| Compound | Theory | Remark | Work of separation W_sep [J/m^2] |
|---|---|---|---|
| BL LiGaAs₂Se₆ | ML-r2SCAN+rVV10 | this method failed a lab check | 0.26 |
| bilayer CaPTe3 | ML-r2SCAN+rVV10 | this method failed a lab check | 0.25 |
| BL ScSe₃ | ML-r2SCAN+rVV10 | this method failed a lab check | 0.38 |
| bilayer MnTiSe3 | ML-r2SCAN+rVV10 | this method failed a lab check | 0.34 |
| BL ZrPI | ML-r2SCAN+rVV10 | this method failed a lab check | 0.28 |
| BL CdTl₂Se₄ | ML-r2SCAN+rVV10 | this method failed a lab check | 0.32 |
| BL CrAgP₂Se₆ | ML-r2SCAN+rVV10 | this method failed a lab check | 0.26 |
| BL ScPS₄ | ML-r2SCAN+rVV10 | this method failed a lab check | 0.23 |
| BL NbOCl₂ | ML-r2SCAN+rVV10 | this method failed a lab check | 0.22 |
| BL VF₄ | ML-r2SCAN+rVV10 | this method failed a lab check | 0.27 |
| BL Zn₂Ga₂S₅ | ML-r2SCAN+rVV10 | this method failed a lab check | 0.38 |
| BL VTe₂ | ML-r2SCAN+rVV10 | this method failed a lab check | 0.36 |
| BL Nb₂SnSe₄ | ML-r2SCAN+rVV10 | this method failed a lab check | 0.37 |
| BL MnPS₃ | ML-r2SCAN+rVV10 | this method failed a lab check | 0.25 |
| bilayer NaInI4O12 | ML-r2SCAN+rVV10 | this method failed a lab check | 0.76 |
| BL NbMoSe₅ | ML-r2SCAN+rVV10 | this method failed a lab check | 0.37 |
| BL MnCl₂ | ML-r2SCAN+rVV10 | this method failed a lab check | 0.19 |
| BL PdSeO₃ | ML-r2SCAN+rVV10 | this method failed a lab check | 0.41 |
| bilayer V2AgSe4 | ML-r2SCAN+rVV10 | this method failed a lab check | 0.42 |
| bilayer VOBr2 | ML-r2SCAN+rVV10 | this method failed a lab check | 0.24 |
| BL WSe₂ | ML-r2SCAN+rVV10 | this method failed a lab check | 0.35 |
| BL TiNBr | ML-r2SCAN+rVV10 | this method failed a lab check | 0.25 |
| BL LuSBr | ML-r2SCAN+rVV10 | this method failed a lab check | 0.22 |
| BL CdPSe₃ | ML-r2SCAN+rVV10 | this method failed a lab check | 0.25 |